Estimates from a network trained on simulations (not first-principles results).

1. Fe2Pd in Fd-3m: ML-r2SCAN, from the Fermi surface mean plasma frequency 5.23 eV